# Values estimated by a neural network for possibly hypothetical materials

Q: What does ML-r2SCAN give for Cs2La2TeSe3 (R-3m, #166) (remark: without LO-TO splitting)?
A: The highest optical phonon frequency at Γ is 166 cm^-1.

Task: estimate the ML-r2SCAN+rVV10 result for Sc6Sb2AsTe3 (P1, #1).
Answer: E_form -1.34 eV/atom

Q: What does ML-r2SCAN+rVV10 with HSE06 band edges give for Ce(001) in contact with NaTaO3(120)?
A: The n-type Schottky barrier is -0.14 eV.

Q: What does ML-r2SCAN give for the (010) surface of Sr2BeHfS5 (Cmc21)?
A: The γ_surf is 0.55 J m⁻².

Q: What does ML-r2SCAN give for amorphous Ge22Se68Ba10 (remark: a learned potential made the glass)?
A: The ε_s is 10.1.

Q: What does ML-r2SCAN+rVV10 give for glassy scandium hafnium zirconium oxynitride (Hf/(Sc+Hf+Zr) = 0.28, Zr/(Sc+Hf+Zr) = 0.26, N/(N+O) = 0.57) (remark: a learned potential made the glass)?
A: The formation energy relative to the pure elements is -2.58 eV/atom.

Task: estimate the ML-r2SCAN result for glassy lanthanum silicon aluminum oxynitride (Si/(La+Si+Al) = 0.43, Al/(La+Si+Al) = 0.04, N/(N+O) = 0.1) (remark: a learned potential made the glass).
Answer: energy of formation (E_form) -3.21 eV/atom

Q: What does ML-r2SCAN give for scheelite-type LiEuF4?
A: The predicted VBM–CBM gap is 0.91 eV.

Task: estimate the ML-r2SCAN result for NaBr (Fm-3m, #225) (T/K = 300).
Answer: isotopically pure lattice thermal conductivity 3.06 W/mK

Q: What does ML-r2SCAN+rVV10 give for Mn2Co2Al3Si(10-11) surface (R-3m, #166)?
A: The γ_surf is 2.22 J m⁻².

Task: estimate the ML model of a dielectric-dependent hybrid + spin-orbit coupling result for the junction between PbHfxSn1−xO3 (x = 0.25) and SrxPb1−xHfO3 (x = 0.5), coherently strained to (001)-oriented KNbO3 (remark: this method failed a lab check).
Answer: valence band offset of PbHf0.25Sn0.75O3 with respect to Sr0.5Pb0.5HfO3 -0.22 eV

Q: What does ML-r2SCAN with HSE06 band edges give for HfGe2 on SiGe(001) (remark: this method failed a lab check)?
A: The n-type Schottky barrier is 0.62 eV.

Task: estimate the ML-r2SCAN with hybrid band edges result for a-Ge0.8Ta0.2O2.1 in contact with GaN (remark: a learned potential made the glass; this method failed a lab check).
Answer: electron barrier height 1.26 eV

Task: estimate the ML-r2SCAN result for MnCd2NiAl4 (R-3m, #166).
Answer: E_form -0.16 eV/atom

Task: estimate the ML-r2SCAN+rVV10 result for Ir(111)/h-BN monolayer.
Answer: work per unit area to rigidly separate the interface 0.44 J m⁻²

Q: What does ML-r2SCAN+rVV10 give for K2NbBr2Cl4 (C2/m)?
A: The average electron effective mass is 2.9 mₑ.